Surrogate-model predictions

- tetragonal Pr2O2Te(101) covered by cubic FeCo(110): estimated r2SCAN+rVV10 (remark: this method failed a lab check: work of separation) interfacial work of separation 1.36 J/m²
- cubic Mo3Ge(110) covered by tetragonal CuAu(110): estimated r2SCAN+rVV10 interfacial work of separation 3.79 J/m²
- P-4m2 AlInAs2(001) [zincblende (100)] on I-4 ZnAl2Te4(100): estimated r2SCAN+rVV10 interfacial work of separation 0.41 J/m²
- hexagonal Nb3S4(10-10) covered by full-Heusler Co2FeAl(111): estimated r2SCAN+rVV10 interfacial work of separation 2.45 J/m²
- orthorhombic CsCuO(010) covered by γ-Ni(100): estimated r2SCAN+rVV10 (remark: this method failed a lab check: work of separation) interfacial work of separation 0.58 J/m²
- Li(110) coating on Sr-terminated cubic perovskite-structured SrMoO3(001): estimated r2SCAN+rVV10 (remark: this method has passed no lab check, and failed one on pairs that react) interfacial work of separation 1.06 J/m²
- P63/mmc Ti3SiC2(0001) on R-3m Ca2Pt3O8(0001): estimated r2SCAN+rVV10 (remark: this method failed a lab check: work of separation) interfacial work of separation 7.75 J/m²
- Cmcm Zr3AlN(010) on P63/mmc PtSb(10-10): estimated r2SCAN+rVV10 interfacial work of separation 3.44 J/m²
- hexagonal LaSeF(10-10) covered by cubic TmMg(110): estimated r2SCAN+rVV10 (remark: this method failed a lab check: work of separation) interfacial work of separation 1.58 J/m²
- cubic CdTe(111)B covered by monoclinic Ga4GeO8(20-1): estimated r2SCAN+rVV10 interfacial work of separation 0.43 J/m²
- 2H delafossite AgAlO2(10-10) covered by hexagonal MnSb(10-10): estimated r2SCAN+rVV10 (remark: this method failed a lab check: work of separation) interfacial work of separation 0.7 J/m²
- fcc Cu(111) covered by cubic TbHg(110): estimated r2SCAN+rVV10 interfacial work of separation 2.59 J/m²
- cubic PtSn2(110) covered by β-DyH2(111): estimated r2SCAN+rVV10 interfacial work of separation 1.63 J/m²
- cubic Ni3Ge(100) covered by orthorhombic PdGe(101): estimated r2SCAN+rVV10 interfacial work of separation 4.28 J/m²
- I-42m V3S(101) on P6/mmm MgB2(0001): estimated r2SCAN+rVV10 interfacial work of separation 5.58 J/m²
- Rh(001) coating on B-type pentoxide-structured Ta2O5(110): estimated r2SCAN+rVV10 (remark: this method failed a lab check: a work of adhesion's change between two substrates) interfacial work of separation 1.52 J/m²
- Zr(0001) on SnO(001) (litharge structure): estimated r2SCAN+rVV10 (remark: this method failed a lab check: a work of adhesion's change between two substrates) interfacial work of separation 1.53 J/m²
- hexagonal PtSb(10-11) covered by body-centered cubic Mo(110): estimated r2SCAN+rVV10 interfacial work of separation 3.39 J/m²
- monoclinic Zn3Mo2O9(10-2) covered by CrB-type TaB(010): estimated r2SCAN+rVV10 (remark: this method failed a lab check: work of separation) interfacial work of separation 2.7 J/m²
- P63/mmc Mg(0001) on Pnma BaCu2Se2(101): estimated r2SCAN+rVV10 (remark: this method failed a lab check: work of separation) interfacial work of separation 1.1 J/m²
- Pt(111) on Mo-ended Mo2B(001) (CuAl2 structure): estimated r2SCAN+rVV10 (remark: this method has passed no lab check, and failed one on pairs that react) interfacial work of separation 5.8 J/m²
- trigonal CdAs2O6(10-10) covered by rhombohedral HgIn(01-12): estimated r2SCAN+rVV10 (remark: this method failed a lab check: work of separation) interfacial work of separation 1.42 J/m²
- Pm-3m TiIr3(110) on Fm-3m NiSi2(110): estimated r2SCAN+rVV10 interfacial work of separation 4.83 J/m²
- hexagonal Ta2AlC(0001) covered by orthorhombic PtGe(011): estimated r2SCAN+rVV10 interfacial work of separation 3.7 J/m²
- orthorhombic MgSiN2(010) covered by monoclinic LuNbO4(010): estimated r2SCAN+rVV10 interfacial work of separation 2.66 J/m²
- tetragonal WO3(001) covered by tetragonal TiGa3(112): estimated r2SCAN+rVV10 (remark: this method failed a lab check: work of separation) interfacial work of separation 1.42 J/m²
- marcasite-type NiSb2(010) covered by D0a Cu3Al(001): estimated r2SCAN+rVV10 interfacial work of separation 1.59 J/m²
- Ir(111) on Pd2Si(10−11) (Fe2P structure): estimated r2SCAN+rVV10 (remark: this method has passed no lab check, and failed one on pairs that react) interfacial work of separation 3.43 J/m²
- Im-3m Li(110) on P-62m Pd2Ge(11-21): estimated r2SCAN+rVV10 interfacial work of separation 2.17 J/m²
- tetragonal CuBSe2(101) covered by cubic BeSe(110): estimated r2SCAN+rVV10 interfacial work of separation 0.45 J/m²
- face-centered cubic Au(110) covered by hexagonal Ti(10-11): estimated r2SCAN+rVV10 interfacial work of separation 4.29 J/m²
- hexagonal ScAl3C3(0001) covered by tetragonal Bi2O2Se(101): estimated r2SCAN+rVV10 interfacial work of separation 2.02 J/m²